compound & symmetry & theory & result \\
\hline
Co$_2$ZnTe & P$\bar{6}$m2 & ML-r2SCAN, quasi-harmonic to first order & average linear CTE at 300 K (r2SCAN) 16.8 ×10⁻⁶ K⁻¹ \\
CsLiZnTeS & C2/m & ML-DFT-r2SCAN & orientation-averaged linear expansion coefficient α(300 K) 24.1 ×10⁻⁶ K⁻¹ \\
CeIr$_2$Si & I4$_1$/amd & ML-r2SCAN, quasi-harmonic to first order & average linear CTE at 300 K (r2SCAN) 7.3 ×10⁻⁶ K⁻¹ \\
YTh4Te5 & R-3m & ML-r2SCAN, quasi-harmonic to first order & average linear CTE at 300 K (r2SCAN) 10.8 ×10⁻⁶ K⁻¹ \\
Y$_3$AlC & Pm$\bar{3}$m & ML-r2SCAN, quasi-harmonic to first order & average linear CTE at 300 K (r2SCAN) 7.4 ×10⁻⁶ K⁻¹ \\
Cu$_2$Nb$_8$O$_{21}$ & C2/m & ML-DFT-r2SCAN & orientation-averaged linear expansion coefficient α(300 K) 5.1 ×10⁻⁶ K⁻¹ \\
BaSr$_7$Ni$_{16}$ & P$\bar{1}$ & ML-r2SCAN, quasi-harmonic to first order & average linear CTE at 300 K (r2SCAN) 14.1 ×10⁻⁶ K⁻¹ \\
Fe$_2$Ni$_3$Rh$_3$ & Pmmm & ML-DFT-r2SCAN & orientation-averaged linear expansion coefficient α(300 K) 10.3 ×10⁻⁶ K⁻¹ \\
MoZn$_2$ & Fd$\bar{3}$m & ML-r2SCAN, quasi-harmonic to first order & average linear CTE at 300 K (r2SCAN) 10.2 ×10⁻⁶ K⁻¹ \\
Rb2PtTeO5 & Cmcm & ML-DFT-r2SCAN & orientation-averaged linear expansion coefficient α(300 K) 15.4 ×10⁻⁶ K⁻¹ \\
Ca$_5$Mg$_6$Zn$_{22}$Ag$_{15}$ & P$\bar{1}$ & ML-r2SCAN, quasi-harmonic to first order & average linear CTE at 300 K (r2SCAN) 19.8 ×10⁻⁶ K⁻¹ \\
RbNaScF$_5$ & C2/c & ML-DFT-r2SCAN & orientation-averaged linear expansion coefficient α(300 K) 23.0 ×10⁻⁶ K⁻¹ \\
Ta$_2$Ni$_{15}$B$_3$N$_{15}$ & I4/m & ML-DFT-r2SCAN & orientation-averaged linear expansion coefficient α(300 K) 6.4 ×10⁻⁶ K⁻¹ \\
Be$_{15}$MoS$_{16}$ & I$\bar{4}$2m & ML-r2SCAN, quasi-harmonic to first order & average linear CTE at 300 K (r2SCAN) 6.5 ×10⁻⁶ K⁻¹ \\
B$_2$SO$_6$ & C2 & ML-r2SCAN, quasi-harmonic to first order & average linear CTE at 300 K (r2SCAN) 11.6 ×10⁻⁶ K⁻¹ \\
NdMoAsO$_7$ & P4 & ML-r2SCAN, quasi-harmonic to first order & average linear CTE at 300 K (r2SCAN) 8.1 ×10⁻⁶ K⁻¹ \\
ScPtZn & Pnma & ML-DFT-r2SCAN & orientation-averaged linear expansion coefficient α(300 K) 11.8 ×10⁻⁶ K⁻¹ \\
VNiB3 & R-3m & ML-r2SCAN, quasi-harmonic to first order & average linear CTE at 300 K (r2SCAN) 7.3 ×10⁻⁶ K⁻¹ \\
PtZn$_2$ & Cmcm & ML-r2SCAN, quasi-harmonic to first order & average linear CTE at 300 K (r2SCAN) 14.3 ×10⁻⁶ K⁻¹ \\
CaMnGe$_3$ & P6$_3$/mmc & ML-DFT-r2SCAN & orientation-averaged linear expansion coefficient α(300 K) 18.7 ×10⁻⁶ K⁻¹ \\
PuHf$_2$S$_4$ & Pm & ML-r2SCAN, quasi-harmonic to first order & average linear CTE at 300 K (r2SCAN) 9.4 ×10⁻⁶ K⁻¹ \\
dihafnium silicide & I4/mcm & ML-DFT-r2SCAN & orientation-averaged linear expansion coefficient α(300 K) 6.8 ×10⁻⁶ K⁻¹ \\
HfBi2 & Pnnm & ML-r2SCAN+rVV10, quasi-harmonic to first order & average linear CTE at 300 K (r2SCAN) 11.0 ×10⁻⁶ K⁻¹ \\
Hf2GeSi3 & Pmmn & ML-DFT-r2SCAN & orientation-averaged linear expansion coefficient α(300 K) 9.1 ×10⁻⁶ K⁻¹ \\
Ti$_{12}$Cu$_3$Ir$_4$ & P$\bar{3}$m1 & ML-r2SCAN, quasi-harmonic to first order & average linear CTE at 300 K (r2SCAN) 8.2 ×10⁻⁶ K⁻¹ \\
HfTa7Cu24 & Cmcm & ML-r2SCAN, quasi-harmonic to first order & average linear CTE at 300 K (r2SCAN) 10.9 ×10⁻⁶ K⁻¹ \\
RuSb2 & Pnnm & ML-DFT-r2SCAN & orientation-averaged linear expansion coefficient α(300 K) 7.1 ×10⁻⁶ K⁻¹ \\
SnV$_2$Cl$_6$ & P$\bar{3}$1m & ML-r2SCAN+rVV10, quasi-harmonic to first order & average linear CTE at 300 K (r2SCAN) 19.0 ×10⁻⁶ K⁻¹ \\
Mg2BeZn3Se6 & P-6m2 & ML-r2SCAN+rVV10, quasi-harmonic to first order & average linear CTE at 300 K (r2SCAN) 7.9 ×10⁻⁶ K⁻¹ \\
Tm$_4$Si$_3$O$_{12}$ & R$\bar{3}$ & ML-DFT-r2SCAN & orientation-averaged linear expansion coefficient α(300 K) 4.1 ×10⁻⁶ K⁻¹ \\
Mg$_5$Sc$_{10}$Si$_3$Ni$_6$ & I4/mcm & ML-r2SCAN, quasi-harmonic to first order & average linear CTE at 300 K (r2SCAN) 12.7 ×10⁻⁶ K⁻¹ \\
Fe$_2$PtB$_2$ & Cmmm & ML-DFT-r2SCAN & orientation-averaged linear expansion coefficient α(300 K) 9.5 ×10⁻⁶ K⁻¹ \\